Properties predicted by machine learning (not calculations).

Al0.3125Ga0.6875As–Ge heterointerface (substrate: GaAs(001)) by ML-HSE06 + spin-orbit coupling (remark: this method failed a lab check) -> electron barrier from the first layer into the second -0.20 eV
In0.6875Ga0.3125As–In0.6875Ga0.3125As0.5P0.5 heterointerface (substrate: Al0.125Ga0.875Sb(001)) by ML-HSE06 + spin-orbit coupling (remark: this method failed a lab check) -> electron barrier from the first layer into the second 0.26 eV
CdSe–ZnSe heterointerface (substrate: Zn0.125Cd0.875Se(001)) by ML-HSE06 + spin-orbit coupling (remark: this method failed a lab check) -> electron barrier from the first layer into the second 0.56 eV
In0.25Al0.75P–Hg0.1875Zn0.5Cd0.3125Se heterointerface (substrate: GaSb(001)) by ML-HSE06 + spin-orbit coupling (remark: this method failed a lab check) -> electron barrier from the first layer into the second -0.48 eV
GaAs0.1875Sb0.8125–CdS0.75Se0.25 heterointerface (substrate: InP(001)) by ML-HSE06 + spin-orbit coupling (remark: this method failed a lab check) -> electron barrier from the first layer into the second -0.66 eV
CdSe–In0.375Al0.625As0.875Sb0.125 heterointerface (substrate: CdS0.125Se0.875(001)) by ML-HSE06 + spin-orbit coupling (remark: this method failed a lab check) -> electron barrier from the first layer into the second 0.61 eV
Ge–Si0.84375Ge0.15625 heterointerface (substrate: Si0.75Ge0.25(001)) by ML-HSE06 + spin-orbit coupling (remark: this method failed a lab check) -> electron barrier from the first layer into the second -0.42 eV
In0.1875Al0.6875Ga0.125As–Si0.875Ge0.0625Sn0.0625 heterointerface (substrate: GaAs(001)) by ML-HSE06 + spin-orbit coupling (remark: this method failed a lab check) -> electron barrier from the first layer into the second -0.59 eV
Al0.9375Ga0.0625Sb–In0.9375Ga0.0625P0.3125Sb0.6875 heterointerface (substrate: AlP0.75Sb0.25(001)) by ML-HSE06 + spin-orbit coupling (remark: this method failed a lab check) -> electron barrier from the first layer into the second -0.35 eV
In0.375Al0.625As–GaAs0.875Sb0.125 heterointerface (substrate: GaAs(001)) by ML-HSE06 + spin-orbit coupling (remark: this method failed a lab check) -> electron barrier from the first layer into the second -0.26 eV
Si0.8125Ge0.1875–Sn heterointerface (substrate: Ge(001)) by ML-HSE06 + spin-orbit coupling (remark: this method failed a lab check) -> electron barrier from the first layer into the second 0.60 eV
In0.0625Al0.1875Ga0.75Sb–Hg0.25Mg0.75Se heterointerface (substrate: Hg0.25Mg0.75Se(001)) by ML-HSE06 + spin-orbit coupling (remark: this method failed a lab check) -> electron barrier from the first layer into the second -0.58 eV